ML-r2SCAN+rVV10 gives Fd-3m Pd13Te3(100) on P21/m TaSe3(001) (remark: this method failed a lab check) a work of separation (WoS) of 1.36 J m⁻².

ML-DFT (r2SCAN) predicts that Si2Au2SeS4 (P1) has an effective mass of a hole (m*h) of 1.09 m_e.

ML-r2SCAN with HSE06 band edges predicts that ZrCo2/diamond (001) (remark: this method failed a lab check) has a φBn of 3.97 eV.

ML-DFT (r2SCAN) predicts that Hf2TiC3 (C2/m) has an estimated VBM–CBM gap of 0.00 eV.

ML-r2SCAN+rVV10 with HSE06 band edges gives an Ir (100) [Fm-3m] contact on CuSiSe2 (101) [I-42d] (remark: this method failed a lab check) a φBn of 1.23 eV.

an ML model of a learned potential predicts that amorphous Rh36Ga9Te38Ge17 has a density of 5.01 g cm⁻³.

ML-r2SCAN+rVV10 gives Ir (001) deposited on N-terminated antiperovskite-structured Ti3AlN (111) (remark: this method failed a lab check) an interfacial cleavage energy of 5.39 J m⁻².

ML-DFT (r2SCAN) predicts that a dilute V dopant in Y (P6/mmm) has a heat of solution ΔH_sol from the pure element of 0.89 eV.